Values estimated by a neural network for real and hypothetical materials

crystal & symmetry & case & theory & remark & result \\
\hline
tin in tantalum at 850 K & - & - & ML-DFT (r2SCAN) & - & intergranular segregation free energy -0.43 eV \\
Mo(110) on Pb-ended PbTiO3(100) (tetragonal perovskite structure) & - & - & ML-r²SCAN+rVV10 with HSE06 band edges & - & Schottky barrier height for electrons 0.69 eV \\
LiCaAsO$_4$ & Cmcm & interstitial As & ML-r²SCAN with HSE06 band edges & further charges may be stable & donor level (0/+1) above E$_v$ 4.25 eV \\
InMnCuAu & F-43m & - & ML-DFT (r2SCAN) & - & formation energy -0.13 eV per atom \\
InP & F-43m & Sn on In's site & ML-r²SCAN+rVV10 with HSE06 band edges & further charges may be stable & donor level (0/+1) above E$_v$ 1.39 eV \\
K (110)–Al-ended Nb$_2$AlC (0001) interface & - & - & ML-r²SCAN+rVV10 & this method failed a lab check & work of interfacial separation per unit area 0.91 J/m² \\
monolayer phosphorene on Bi(0001) & - & - & ML-r²SCAN+rVV10 with HSE06 band edges & this method failed a lab check & Schottky barrier height for electrons 0.48 eV \\
Ca4AlSbO8 & R-3 & - & ML-DFT (r2SCAN) & - & optical permittivity ε$_{opt}$ 3.41 \\
(001) SnTeS$_4$ surface & C2/m & - & ML-r²SCAN+rVV10 & - & surface energy σ 0.16 J/m² \\
Sr$_2$Ca$_7$Co$_9$Ag$_3$Sb$_{12}$ & P4/mmm & - & ML-DFT (r2SCAN) & - & predicted E$_{gap}$ 0.00 eV \\
calcium metavanadate (CaV$_2$O$_6$) & C2/c & - & ML-DFT (r2SCAN) & - & static dielectric constant ε$_0$ 7.0 \\
AlAs$_{0.1875}$P$_{0.8125}$–Ge heterointerface, coherently strained to (110)-oriented GaAs & - & - & ML-HSE06 + spin-orbit coupling & this method failed a lab check & valence band lineup (first layer measured from the second layer) -1.52 eV \\
GdSn$_2$V$_8$SbO$_{28}$ & P-1 & - & ML-DFT (r2SCAN) & - & hole eff. mass 12.1 m_e \\
SrCo$_2$Cu$_4$SCl$_9$ & Pc & at a temperature of 300 K & ML-r²SCAN+U+rVV10 & - & lattice thermal conductivity κ$_{pure}$ of isotopically pure material 0.52 W m⁻¹ K⁻¹ \\
RbNaTeO$_4$ & P2$_1$/c & - & ML-DFT (r2SCAN) & without LO-TO splitting & top zone-centre optical mode 802 cm^-1 \\
titanium niobium oxide TiNbO$_4$ & Cmmm & - & ML-DFT-PBEsol & - & bulk modulus K 234 GPa \\